Approximate values from a learned model for possibly hypothetical materials (not first-principles results):

Calculations on orthorhombic KLiAlHF$_4$ (I2$_1$2$_1$2$_1$, no. 24) with ML-r2SCAN yield an electron band mass of 1.03 m0.